These calculated values have been blurred a little, so none is exact

* baddeleyite (ZrO2), F substituting for O paired with one F atom in place of a host O atom at nearest-neighbour distance: approximate HSE06 binding energy (positive if they attract) (F_O(0) + F_O(0) → F_O–F_O(0)) 0.35 eV
* wurtzite AlN in P63mc, C on N's site next to Ga on Al's site: approximate HSE06 pair binding energy at total charge -1 0.52 eV